crystal & space group & system & theory & remark & result \\
\hline
MgCs2GeTe2S2 & C2/c & - & ML-HSE06+D3 & - & formation energy -1.01 eV atom⁻¹ \\
Ca3Y2TaN6 & C2/m & - & ML-r2SCAN meta-GGA & without LO-TO splitting & ω_max(Γ) 620 1/cm \\
Zn6Mg3Se5S4 & P1 & - & ML-r2SCAN meta-GGA & - & compression modulus 63 GPa \\
Ti2La4Ca3N3 & R-3m & - & ML-r2SCAN meta-GGA & - & intrinsic resistivity at 300 K 72 micro-ohm cm \\
Ca3Al2N4 & C2/c & Li on Ca's site & ML-HSE06 hybrid DFT & further charges may be stable & (0/-) thermodynamic transition level above the valence band edge 0.31 eV \\
AlCdCaKS4(1 1 -1) surface & Pc & - & an ML model of the study of adsorption in HSE06 (starting from r2SCAN's structures) & - & E_ads of H2O (HSE06) -0.88 eV \\
Na2SbBr5 & C2 & - & ML-r2SCAN+rVV10 & - & formation energy -1.19 eV atom⁻¹ \\
ML TiS3 supported on Ni(100) & - & - & ML-r2SCAN+rVV10 with HSE06 band edges & this method failed a lab check & electron barrier height 0.11 eV \\
Sr0.5Pb0.5Zr0.75Hf0.25O3/K0.5Na0.5SbO3, strained to NdGaO3 (001) & - & - & an ML model of a dielectric-dependent hybrid+SOC & this method failed a lab check & valence band offset E_v(Sr0.5Pb0.5Zr0.75Hf0.25O3) − E_v(K0.5Na0.5SbO3) 1.76 eV \\
CdTbRbS3 & Cmcm & temperature: 300 K & ML-r2SCAN+rVV10 & - & κ_lat without phonon-isotope scattering 1.62 W/(m K) \\
Cd4O10Se3 & P-1 & - & ML-r2SCAN+U & - & formation energy -1.22 eV atom⁻¹ \\
AgCd2InS4 & Pmn21 & - & ML-r2SCAN meta-GGA & without LO-TO splitting & ω_max(Γ) 322 1/cm \\
In0.25Ga0.75As0.1875Sb0.8125/InAlAs (31.25% In), strained to AlSb (110) & - & - & ML-HSE06+SOC & this method failed a lab check & valence band offset E_v(In0.25Ga0.75As0.1875Sb0.8125) − E_v(In0.3125Al0.6875As) 0.63 eV \\
a-Zr37Ni36Ti17Nb10 (at.%) & - & - & ML-r2SCAN meta-GGA & a learned potential made the glass & formation energy per atom -0.16 eV atom⁻¹ \\
BaP5 & P21 & - & ML-r2SCAN meta-GGA & - & formation energy -0.54 eV atom⁻¹ \\
CrAgF4 & P21/c & - & ML-r2SCAN+U and HSE06 & - & ε(0) 7.1 \\